Formula	Symmetry	System	Functional	Remark	Result
amorphous Al<sub>32.87</sub>Lu<sub>3.96</sub>Hf<sub>1.98</sub>La<sub>0.79</sub>O<sub>60.4</sub>	-	-	ML-r2SCAN meta-GGA	a learned potential made the glass	static dielectric constant 10.0
CsCu<sub>2</sub>VSe<sub>4</sub>	Ama2	Ni-for-Cu substitution (Ni<sub>Cu</sub>), at the defect's most favorable μ limit	ML-r2SCAN+rVV10 with HSE06 band edges	further charges may be stable	formation energy with the Fermi level at midgap 0.47 eV
F-43m CuCl(110) on Pnma YScO3(100), fit 3	-	-	ML-r2SCAN+rVV10 with HSE06 band edges	-	valence band discontinuity ΔE<sub>v</sub> (positive if higher in CuCl) 2.14 eV
Pd(110)/Cs<sub>2</sub>S(100) interface	-	-	ML-r2SCAN+rVV10	this method failed a lab check	W<sub>sep</sub> 1.06 J/m²
HfTi/amorphous ZrO<sub>2</sub>, interfacial oxygen 7 nm⁻²	-	-	ML-r2SCAN meta-GGA	a learned potential made the glass; this method failed a lab check	effective gate work function φ<sub>m</sub>,eff 3.58 eV
NaDyS<sub>2</sub>	P6<sub>3</sub>/mmc	-	ML-r2SCAN+rVV10	-	bulk elastic modulus 51.7 GPa
Li<sub>8</sub>Hg<sub>3</sub>	R-3m	-	ML-r2SCAN meta-GGA	-	electron-phonon resistivity at 300 K 21.6 μΩ·cm
Ba<sub>3</sub>Ga<sub>2</sub>As<sub>4</sub>	Pnma	temperature: 300 K	ML-r2SCAN+rVV10	-	isotope-pure lattice thermal conductivity (LTC) 1.15 W/(m K)
Sc2TiBr2	C2/m	-	ML-r2SCAN meta-GGA	-	free-carrier plasma frequency 1.21 eV
largely disordered SiRu/amorphous Al<sub>2</sub>O<sub>3</sub>, interfacial oxygen 7 nm⁻²	-	-	ML-r2SCAN meta-GGA	a learned potential made the glass; this method failed a lab check	effective gate work function φ<sub>m</sub>,eff 4.96 eV
Sc<sub>3</sub>Ag<sub>6</sub>Ru<sub>2</sub>Rh	R-3m	Rh/Sc site exchange, charge: 0	ML-r2SCAN meta-GGA	-	energy cost of swapping two nearby atoms 1.48 eV
amorphous antimony-tellurium-selenium (35 at.% Sb, 47 at.% Te and 18 at.% Se)	-	-	ML-r2SCAN+rVV10	a learned potential made the glass	mass density 5.70 g/cm^3